Machine-learning estimates, not calculations

zirconium silicate (ZrSiO4) (space group I41/amd), La–O defect pair (La(Zr)–O(i)); estimated HSE06; binding energy Eb for La(Zr)[-] + O(i)[0] ⇌ (La(Zr)-O(i))[-] (> 0 is attractive) 0.37 eV
aluminum nitride (AlN), Ag–S defect pair (AgAl–SN); ML-HSE06; binding energy Eb for Ag(Al)[-] + S(N)[+] ⇌ (Ag(Al)-S(N))[0] (> 0 is attractive) 1.17 eV
gallium nitride (GaN), C–F defect pair (C(i)–F(i)); surrogate HSE06; binding energy Eb for Fermi energy at the conduction band edge (> 0 is attractive) 0.71 eV
2H-WSe2 (space group P63/mmc), Cd on W's site next to interstitial W; ML-estimated HSE06; binding energy Eb for Fermi energy at mid-gap (> 0 is attractive) 2.19 eV
HZO (HfZrO4) (space group Pc), C–W defect pair (CZr–WZr), compositionally ordered alloy; ML-HSE06; binding energy Eb for neutral pair from neutral constituents (> 0 is attractive) 0.48 eV
indium phosphide (InP), Zn–In defect pair (Zn(In)–In(i)); surrogate HSE06; binding energy Eb for Zn(In)[-] + In(i)[3+] ⇌ (Zn(In)-In(i))[2+] (> 0 is attractive) 1.64 eV
anatase titanium dioxide, F–Na defect pair (FO–NaTi); ML-predicted HSE06; binding energy Eb for F(O)[+] + Na(Ti)[3-] ⇌ (F(O)-Na(Ti))[2-] (> 0 is attractive) 0.64 eV
silicon (Si), H–Si defect pair (H(i)–Si(i)); ML-estimated HSE06; binding energy Eb for Fermi energy at the conduction band edge (> 0 is attractive) 1.79 eV
Si2N2O (space group Cmc21), N on O's site next to Sn on Si's site; ML-HSE06; binding energy Eb for neutral pair from neutral constituents (> 0 is attractive) 0.18 eV
2H-molybdenum disulfide (space group P63/mmc), Al–Sn defect pair (AlMo–SnMo); ML-estimated HSE06; binding energy Eb for Al(Mo)[-] + Sn(Mo)[-] ⇌ (Al(Mo)-Sn(Mo))[2-] (> 0 is attractive) 0.03 eV
zinc-blende GaAs (space group F-43m), interstitial F next to interstitial Ni; ML-estimated HSE06; binding energy Eb for F(i)[+] + Ni(i)[0] ⇌ (F(i)-Ni(i))[+] (> 0 is attractive) 0.66 eV
bixbyite indium oxide (space group Ia-3), C–Y defect pair (CO–YIn); ML-predicted HSE06; binding energy Eb for C(O)[4+] + Y(In)[0] ⇌ (C(O)-Y(In))[4+] (> 0 is attractive) -0.2 eV
4H-silicon carbide, As–P defect pair (AsC–PC); ML-predicted HSE06; binding energy Eb for Fermi energy at the valence band edge (> 0 is attractive) -0.5 eV
germanium (Ge), P–S defect pair (PGe–SGe); ML-estimated HSE06; binding energy Eb for P(Ge)[+] + S(Ge)[0] + 2 e⁻ ⇌ (P(Ge)-S(Ge))[-] (> 0 is attractive) 0.94 eV
C-type scandium oxide, Be–Zr defect pair (BeSc–ZrSc); ML-HSE06; binding energy Eb for Be(Sc)[+] + Zr(Sc)[+] ⇌ (Be(Sc)-Zr(Sc))[2+] (> 0 is attractive) 0.02 eV
zircon-type hafnium silicate, Y–vacancy defect pair (YHf–VSi); estimated HSE06; binding energy Eb for Fermi energy at mid-gap (> 0 is attractive) -1.14 eV
cuprous oxide (Cu2O) (space group Pn-3m), Ge–Nb defect pair (GeCu–NbCu); surrogate HSE06; binding energy Eb for Ge(Cu)[0] + Nb(Cu)[0] ⇌ (Ge(Cu)-Nb(Cu))[0] (> 0 is attractive) 0.6 eV
beta-Si3N4 (space group P63/m), B on Si's site next to C on Si's site; surrogate HSE06; binding energy Eb for neutral pair from neutral constituents (> 0 is attractive) 0.92 eV
zinc-blende SiGe (space group F-43m), C–Re defect pair (CSi–ReSi), compositionally ordered alloy; ML-HSE06; binding energy Eb for Fermi energy at mid-gap (> 0 is attractive) 0.12 eV
alpha-Al2O3 (space group R-3c), F on O's site next to interstitial Ni; ML-HSE06; binding energy Eb for neutral pair from neutral constituents (> 0 is attractive) 1.45 eV
diamond (carbon), Cr–Be defect pair (Cr(C)–Be(i)); ML-HSE06; binding energy Eb for Cr(C)[-] + Be(i)[0] ⇌ (Cr(C)-Be(i))[-] (> 0 is attractive) 1.75 eV
wurtzite beryllium oxide (space group P63mc), Ca–W defect pair (CaBe–WBe); estimated HSE06; binding energy Eb for Ca(Be)[0] + W(Be)[2-] ⇌ (Ca(Be)-W(Be))[2-] (> 0 is attractive) 0.65 eV
β-Ga2O3 (space group C2/m), Ag on Ga's site next to Mo on Ga's site; ML-estimated HSE06; binding energy Eb for Ag(Ga)[2-] + Mo(Ga)[+] ⇌ (Ag(Ga)-Mo(Ga))[-] (> 0 is attractive) 0.97 eV
hexagonal lanthanum oxide (space group P-3m1), Be–Na defect pair (Be(La)–Na(i)); estimated HSE06; binding energy Eb for Fermi energy at mid-gap (> 0 is attractive) 0.82 eV